- glassy (Hf0.68Zr0.16Ti0.16)O2: ML-r²SCAN+rVV10 (remark: a learned potential made the glass) density 8.06 g/cm3
- glassy tungsten-selenium-sulfur (14 at.% W, 61 at.% Se and 25 at.% S): ML-r²SCAN+rVV10 (remark: a learned potential made the glass) density 4.33 g/cm3
- amorphous As43Ge20Se37: ML-r²SCAN+rVV10 (remark: a learned potential made the glass) density 4.55 g/cm3
- glassy tantalum-copper-nitrogen (13 at.% Ta, 11 at.% Cu and 76 at.% N): ML-r²SCAN (remark: a learned potential made the glass) density 5.93 g/cm3
- melt-quenched amorphous cobalt-iron-boron (78 at.% Co, 14 at.% Fe and 8 at.% B): ML-r²SCAN (remark: a learned potential made the glass) density 8.51 g/cm3
- melt-quenched amorphous cobalt-aluminum-boron (46 at.% Co, 35 at.% Al and 19 at.% B): ML-r²SCAN (remark: a learned potential made the glass) density 5.96 g/cm3
- amorphous Zr92Si8 oxide: ML-r²SCAN+rVV10 (remark: a learned potential made the glass) density 5.28 g/cm3
- glassy (Zr0.64Ti0.29Hf0.07)O2: ML-r²SCAN+rVV10 (remark: a learned potential made the glass) density 5.40 g/cm3
- glassy Hf-Al-Zr-Si-O (cation ratio Hf:Al:Zr:Si = 59:26:9:6): ML-r²SCAN+rVV10 (remark: a learned potential made the glass) density 7.40 g/cm3
- glassy Sn-Ge-Mg-O (cation ratio Sn:Ge:Mg = 38:33:29): ML-r²SCAN+rVV10 (remark: a learned potential made the glass) density 5.13 g/cm3
- glassy Si-Nb-Sr-O (cation ratio Si:Nb:Sr = 63:27:10): ML-r²SCAN+rVV10 (remark: a learned potential made the glass) density 3.08 g/cm3
- glassy Sr-Si-W-O (cation ratio Sr:Si:W = 43:35:22): ML-r²SCAN+rVV10 (remark: a learned potential made the glass) density 4.46 g/cm3
- amorphous Co57B37W6: ML-r²SCAN (remark: a learned potential made the glass) density 8.99 g/cm3
- amorphous Mg88Hf12 oxide: ML-r²SCAN+rVV10 (remark: a learned potential made the glass) density 4.12 g/cm3
- glassy Zr-Ta-Al-O (cation ratio Zr:Ta:Al = 38:32:30): ML-r²SCAN+rVV10 (remark: a learned potential made the glass) density 5.91 g/cm3
- glassy germanium-arsenic-sulfur (11 at.% Ge, 21 at.% As and 68 at.% S): ML-r²SCAN+rVV10 (remark: a learned potential made the glass) density 2.78 g/cm3
- amorphous Si71B29 oxynitride with 30% N: ML-r²SCAN+rVV10 (remark: a learned potential made the glass) density 2.32 g/cm3
- amorphous Ta69Ga4Te27: ML-r²SCAN+rVV10 (remark: a learned potential made the glass) density 12.71 g/cm3
- a-SiCaNbOxNy (Si:Ca:Nb = 61:32:7, O:N = 42:58): ML-r²SCAN+rVV10 (remark: a learned potential made the glass) density 3.12 g/cm3
- glassy Zr24.5Hf11O51.6N12.9: ML-r²SCAN+rVV10 (remark: a learned potential made the glass) density 6.87 g/cm3
- amorphous In64Zn20Si16 oxide: ML-r²SCAN+rVV10 (remark: a learned potential made the glass) density 5.97 g/cm3
- amorphous Si79Zr14B7 oxynitride with 74% N: ML-r²SCAN+rVV10 (remark: a learned potential made the glass) density 3.28 g/cm3
- glassy In-Al-Zr-O (cation ratio In:Al:Zr = 49:41:10): ML-r²SCAN+rVV10 (remark: a learned potential made the glass) density 5.35 g/cm3
- glassy B34.1In9.6O37.7N18.6: ML-r²SCAN+rVV10 (remark: a learned potential made the glass) density 3.37 g/cm3
- glassy Zr-Hf-Nb-O (cation ratio Zr:Hf:Nb = 51:41:8): ML-r²SCAN+rVV10 (remark: a learned potential made the glass) density 7.07 g/cm3
- glassy Si20.8Hf13Al5.5O30.3N30.3: ML-r²SCAN+rVV10 (remark: a learned potential made the glass) density 5.43 g/cm3
- amorphous Ge88Al9Ag3 oxide: ML-r²SCAN+rVV10 (remark: a learned potential made the glass) density 3.70 g/cm3
- amorphous Al53Si29Hf18 oxide: ML-r²SCAN+rVV10 (remark: a learned potential made the glass) density 4.18 g/cm3
- glassy Hf/Ti-doped Ta2O5 (10 cation % Hf and 7 cation % Ti): ML-r²SCAN+rVV10 (remark: a learned potential made the glass) density 7.49 g/cm3
- glassy silicon-tellurium-selenium (25 at.% Si, 38 at.% Te and 37 at.% Se): ML-r²SCAN+rVV10 (remark: a learned potential made the glass) density 4.11 g/cm3
- glassy Y-Te-Ta-O (cation ratio Y:Te:Ta = 66:28:6): ML-r²SCAN+rVV10 (remark: a learned potential made the glass) density 5.56 g/cm3
- glassy Nb-Ga-Ti-O (cation ratio Nb:Ga:Ti = 44:33:23): ML-r²SCAN+rVV10 (remark: a learned potential made the glass) density 4.45 g/cm3